Surrogate-model predictions

Crystal & Space group & Case & Method & Remark & Result \\
\hline
SiC & P63mc & S hopping via vacancies, 4H, on Si's site, paired with a vacancy of Si, charge +2 & ML-predicted r2SCAN & - & migration barrier 6.35 eV \\
ferroelectric orthorhombic HfO2 & - & B_Hf-Br_O pair & estimated HSE06 & - & fixed-charge binding energy for B_Hf(-1) + Br_O(+1) → B_Hf–Br_O(0) 1.99 eV \\
Hf0.5Zr0.5O2 in hafnia's polar orthorhombic form, with Hf and Zr in alternate (001) planes & - & W at a site normally held by Hf adjacent to substitutional Al on the Zr site & surrogate HSE06 & - & fixed-charge binding energy for Al_Zr(-1) + W_Hf(+1) → Al_Zr–W_Hf(0) 0.39 eV \\
α-Al2O3 & - & nearest-neighbor pair of an O_i interstitial and Ta in place of one Al atom & ML-HSE06 & - & complex binding energy for total charge -4 0.07 eV \\
monoclinic ZrO2 & - & one Ta atom in place of a host Zr atom adjacent to substitutional P on the Zr site & ML-HSE06 & shallow levels aren't counted & -2/-3 level relative to the VBM 4.95 eV \\